Surrogate-model predictions

β-Ta2N(0001)/cubic CdF2(110); surrogate r2SCAN+rVV10 (remark: this method failed a lab check: work of separation); ideal work of separation: 2.86 J/m^2
tetragonal Mo2N(001)/W5Si3-type V5Si3(100); surrogate r2SCAN+rVV10; ideal work of separation: 4.11 J/m^2
cubic HfB12(110)/tetragonal BaWO4(101); surrogate r2SCAN+rVV10 (remark: this method failed a lab check: work of separation); ideal work of separation: 1.21 J/m^2
hexagonal YCu5(0001)/orthorhombic SnWO4(010); surrogate r2SCAN+rVV10 (remark: this method failed a lab check: work of separation); ideal work of separation: 1.35 J/m^2
Pm-3m ThRh3(110) on Fd-3m Mg2GeO4(110); surrogate r2SCAN+rVV10 (remark: this method failed a lab check: work of separation); ideal work of separation: 2.55 J/m^2
rhombohedral Ni3S2(10-11)/rhombohedral CuAlO2(01-12); surrogate r2SCAN+rVV10 (remark: this method failed a lab check: work of separation); ideal work of separation: 0.85 J/m^2
F-43m AgI(110) on C2/m HgCdO2(100); surrogate r2SCAN+rVV10; ideal work of separation: 0.55 J/m^2
tetragonal CuAu(101)/tetragonal AgAlSe2(101); surrogate r2SCAN+rVV10 (remark: this method failed a lab check: work of separation); ideal work of separation: 1.23 J/m^2